Note: every value here is a machine-learned estimate of the named method's result; none was calculated or measured. Some random noise has been added.

Checked the estimated HSE06 binding energy E_b (positive = bound) for neutral defects for a vacancy of Si next to interstitial Co in diamond cubic Si (Fd-3m) and got 3.74 eV.
The binding energy Eb (energy released on pairing) for neutral pair from neutral constituents for a Cd–In defect pair (Cd_Ge–In_Ge) in diamond-cubic Ge (No. 227), according to estimated HSE06, is about -0.01 eV.
Within the estimated HSE06 approximation, the incremental interstitial binding energy for the N3V cluster in diamond-cubic germanium (Fd$\bar{3}$m) with an extra Al atom between lattice sites attached (remark: all defects neutral) takes the value 3.8 eV.
For reference, the estimated HSE06 incremental binding energy (separate cluster and interstitial minus the combined complex, all neutral) for an extra B atom between lattice sites trapped by a vacancy with four Ga on neighbouring lattice sites in Si is 3.5 eV.
The value we adopt for the estimated HSE06 binding energy E_b for neutral pair from neutral constituents (isolated defects minus complex) of interstitial Mn neighboring Be replacing Ge in zincblende SiGe (ordered alloy phase) is about 1.88 eV.
In this work, the pairing energy for neutral defects (positive = bound) for a complex of substitutional Ni on the Si site and a Na interstitial in zinc-blende GeSi (ordered mixed crystal) at the estimated HSE06 level is 1.2 eV.
According to estimated HSE06, the incremental binding energy (separate cluster and interstitial minus the combined complex, all neutral) for the Na interstitial trapped by a vacancy decorated with one Te on adjacent substitutional sites in Si-I equals about 1.74 eV.
The short answer is that the estimated HSE06 Eb (neutral defects, energy cost of separating the pair) for a substitutional palladium atom neighboring a substitutional vanadium atom in Si-I is about 2.3 eV.
For a substitutional hafnium dopant adjacent to a substitutional lithium dopant in diamond cubic Si (Fd-3m), the estimated HSE06 complex binding energy (neutral defects, > 0 is attractive) is 2.8 eV.
Evaluating the association energy (positive = bound) for neutral defects for a defect pair of substitutional Zn on the Ge site and substitutional Na on the Si site in zinc-blende SiGe (F-43m, no. 216, ordered alloy structure) with estimated HSE06 gives about 1.79 eV.
Checked the estimated HSE06 association energy (energy cost of separating the pair) for neutral pair from neutral constituents for carbon at an interstitial site complexed with aluminum at an interstitial site (Cᵢ–Alᵢ) in zincblende SiGe (F-43m, ordered alloy) and got 2.09 eV.
With exchange and correlation described by estimated HSE06, the binding energy (positive if they attract) (between neutral defects) for Mn on Si's site next to Sb on Si's site in diamond cubic Si (Fd-3m) is 1.9 eV.
